Surrogate-model predictions

formula, space group, case, theory, result
θ-Al2O3, -, one F atom in place of a host O atom next to substitutional S on the O site, ML-estimated HSE06, stabilization energy of the pair in F_O(+1) + S_O(0) → F_O–S_O(+1) 0.27 eV
SiC, F-43m, "Sr migration by the vacancy mechanism, 3C, on C's site, paired with a vacancy of C, charge 0", surrogate HSE06, rate-limiting migration barrier 4.91 eV
o-HfO2, Pca21, B-on-Hf substitution as a nearest neighbour of the Y_Hf substitutional defect, ML-estimated HSE06, association energy for B_Hf(+1) + Y_Hf(-1) → B_Hf–Y_Hf(0) 1.19 eV